Predictions of a model fitted to DFT for real and hypothetical materials.

Crystal; Space group; Theory; Interband ε2 at 0.5 eV
YScSbP; #166; ML-r2SCAN; 6.5
Sr2Sc4CuSi3NiAg; #160; ML-r2SCAN; 24.2
YAg4Ga3; #123; ML-r2SCAN; 70
Nb9Al9Co2Ru12; #71; ML-r2SCAN; 23.2
Sr3CaMg4; P4/mmm; ML-r2SCAN; 50
Ni3CoTe8; #12; ML-r²SCAN+rVV10; 49
Ca2LaSn9; R-3m; ML-r2SCAN; 144
CrMn2Co; Fm-3m; ML-r2SCAN; 23.0